Estimated by a model fitted to DFT

Cmcm LaRh(010) on Fd-3m ZrW2(110); ML-r2SCAN+rVV10; W_sep: 2.81 J m-2
R3m RbIO3(11-20) on R-3m NaRhO2(10-14); ML-r2SCAN+rVV10; W_sep: 0.99 J m-2
P63/mmc Ti2AlN(0001) on P-3m1 PtSe2(0001); ML-r2SCAN+rVV10; W_sep: 2.79 J m-2
Fe(110) on top of Mg-terminated KMgF3(001); ML-r2SCAN+rVV10 (remark: this method failed a lab check: a work of adhesion's change between two substrates); W_sep: 0.59 J m-2
RuB2(001)/TiSi2(001) (Fddd) junction; ML-r2SCAN+rVV10; W_sep: 3.97 J m-2
ScAl3N4(010) [wurtzite (11-20)]/KH(110) junction; ML-r2SCAN+rVV10; W_sep: 1.09 J m-2
TiSb2(112)/ZrS(001) junction; ML-r2SCAN+rVV10; W_sep: 0.59 J m-2
F-43m ZnS(100) on Fd-3m Si(100); ML-r2SCAN+rVV10; W_sep: 1.64 J m-2
P-3m1 Ni2In3(10-10) on P-3m1 Mg3Sb2(10-11); ML-r2SCAN+rVV10 (remark: this method failed a lab check: work of separation); W_sep: 1.33 J m-2
Al(001) on top of Pd2Si(11−21); ML-r2SCAN+rVV10 (remark: this method has passed no lab check, and failed one on pairs that react); W_sep: 2.71 J m-2
TaSi2(0001)/Fe3Al2Si3(001) junction; ML-r2SCAN+rVV10 (remark: this method failed a lab check: work of separation); W_sep: 4.24 J m-2
Pt2Si(101)/TeO2(100) junction; ML-r2SCAN+rVV10 (remark: this method failed a lab check: work of separation); W_sep: 0.58 J m-2
Pd13Te3(111)/Bi(0001) junction; ML-r2SCAN+rVV10; W_sep: 1.64 J m-2
Pm-3n V3Sb(100) on P6/mmm ZrB2(10-11); ML-r2SCAN+rVV10; W_sep: 3.67 J m-2
CuAu(101) on top of RuO2(110); ML-r2SCAN+rVV10 (remark: this method has passed no lab check, and failed one on pairs that react); W_sep: 1.52 J m-2
Ccce AuSn4(010) on Immm V3B4(001); ML-r2SCAN+rVV10; W_sep: 3.1 J m-2
YScO3(001)/BaSiO3(001) junction; ML-r2SCAN+rVV10; W_sep: 1.15 J m-2
SrAgP(10-12)/Bi2Te3(0001) junction; ML-r2SCAN+rVV10; W_sep: 0.65 J m-2
Pt2Te3(0001)/SiC2N4(100) junction; ML-r2SCAN+rVV10 (remark: this method failed a lab check: work of separation); W_sep: 0.31 J m-2
Pd(111) on top of baddeleyite-structured ZrO2(001); ML-r2SCAN+rVV10 (remark: this method failed a lab check: a work of adhesion's change between two substrates); W_sep: 1.37 J m-2
YSe(100)/FeAs2(101) junction; ML-r2SCAN+rVV10 (remark: this method failed a lab check: work of separation); W_sep: 1.95 J m-2
La(111) on top of MoC(10−11); ML-r2SCAN+rVV10 (remark: this method has passed no lab check, and failed one on pairs that react); W_sep: 3.03 J m-2
YIr2(110)/GdAlO3(001) junction; ML-r2SCAN+rVV10 (remark: this method failed a lab check: work of separation); W_sep: 1.93 J m-2
TaRu(110)/Ru5Si3(010) junction; ML-r2SCAN+rVV10; W_sep: 5.02 J m-2
Im-3m K(111) on Pnma Co2Si(001); ML-r2SCAN+rVV10; W_sep: 1.33 J m-2
VS4(010)/LuN(100) junction; ML-r2SCAN+rVV10; W_sep: 0.6 J m-2
Li(100)/Na2Se(111) junction; ML-r2SCAN+rVV10 (remark: this method failed a lab check: work of separation); W_sep: 0.44 J m-2
V3B2(201)/AgBr(100) junction; ML-r2SCAN+rVV10 (remark: this method failed a lab check: work of separation); W_sep: 1.75 J m-2
cubic CdS(110)/LaSF(101) junction; ML-r2SCAN+rVV10; W_sep: 0.64 J m-2
Al(111)/TaGe2(10-11) junction; ML-r2SCAN+rVV10; W_sep: 2.22 J m-2
Fm-3m MnS(100) on P42/mnm SnO2(100); ML-r2SCAN+rVV10; W_sep: 0.7 J m-2
Pnma Pt3Ge2(001) on P21/m HfTe3(001); ML-r2SCAN+rVV10; W_sep: 0.6 J m-2